formula  symmetry  case  theory  remark  ionization energy [eV]
hexagonal CaS(10-12) slab  P6₃/mmc  from the bulk band edges  ML-HSE06 hybrid DFT  -  4.85
trigonal ordered BSe₀.₅S₀.₅(10-12) slab  P3m1  from the bulk band edges  ML-HSE06 hybrid DFT  -  5.81
triclinic CuNi₂(TaO₄)₂(001) slab  P-1  from the bulk band edges  ML-r2SCAN meta-GGA  -  6.27
triclinic Zn₅O₂(PO₄)₂(01-1) slab  P-1  from the bulk band edges  ML-r2SCAN meta-GGA  -  7.29
Na4CuSi2O7  P-1  (10-1) surface, from the bulk band edges  ML-HSE06 hybrid DFT  -  5.49
AgVOF4  P21/c  (001) surface, from the bulk band edges  ML-HSE06 hybrid DFT  -  8.49
orthorhombic ordered CaSi₀.₇₅Ge₀.₂₅N₂(010) slab  Pna2₁  from the bulk band edges  ML-r2SCAN meta-GGA  -  3.70
orthorhombic Rb₂BeTe₂(101) slab  Ibam  from the bulk band edges  ML-r2SCAN+rVV10  -  3.99
LaAcCuO4  I4mm  (310) surface, from the bulk band edges  ML-r2SCAN meta-GGA  -  4.57
triclinic Na₂Ni(SeO₄)₂·2H₂O(001) slab  P-1  from the bulk band edges  ML-HSE06 hybrid DFT  -  8.18
Cs2SrV4O12  P4/mmm  (100) surface, from the bulk band edges  ML-HSE06 hybrid DFT  -  7.81
KSbTeSe  Pbcm  (100) surface, from the bulk band edges  ML-r2SCAN+rVV10  -  4.93
triclinic Rb₈Mn₄Te₃SO₁₆F₁₂(01-1) slab  P-1  from the bulk band edges  ML-HSE06 hybrid DFT  -  6.04
tetragonal SmTaO₄(112) slab  I4₁/a  from the bulk band edges  ML-HSE06 hybrid DFT  4f levels left out  8.44
monoclinic VCrGaF₈(112) slab  C2/c  from the bulk band edges  ML-r2SCAN+U  -  6.27
rhombohedral LiNdSe₂(10-14) slab  R-3m  from the bulk band edges  ML-HSE06 hybrid DFT  4f levels left out  5.44